Estimates, from a fitted model

For each compound: ML-estimated band gap [eV]; ML-estimated dielectric constant
BaCu₂SiS₀.₂₄Se₃.₇₆ is 2.57 10.4
Nd₀.₂₅CsCe₁.₇₅CuSe₄ is 1.51 13.1
Ga₃Zn₂Cu₃S₈ is 2.51 9.3
LiBi₃F₂S₄ is 1.09 94
Sb2Te2.3Se0.7 is 0.33 213
B₂GaN₃ is 5.20 9.0
GdFeW₂O₈ is 2.08 16.3
Cu₀.₆Zn₂.₄AlS₄ is 3.22 8.4
SnLi₂SrSe₄ is 2.25 11.9
Pb₀.₀₅Ba₀.₉₅SrAl₄O₈ is 6.02 12.8
Hg₀.₄₈Cd₀.₅₂Te is 0.40 15.0
RbNdSnSe3 is 1.64 18.4
BaSi4Ag2S10 is 3.11 9.7
Zn₀.₉₆In₀.₀₄S is 3.51 8.6
Rb4Au6S4.5Se0.5 is 2.32 8.4
Al2Zn0.9Be0.1Te4 is 2.41 9.8
B₀.₃Au₀.₇N is 1.72 9.3
MnSi2O6 is 2.74 7.0
TiBa₂Se₂S₂ is 1.37 18.3
Ba₂MgSm₂O₆ is 4.99 22.3
SnMgK₂Te₄ is 1.46 10.8
KNb0.95V0.05Se2O7 is 3.79 21.3
MnZrS₃ is 1.58 21.4
Cs₁.₂₅Na₀.₇₅Al₂S₅ is 3.58 7.7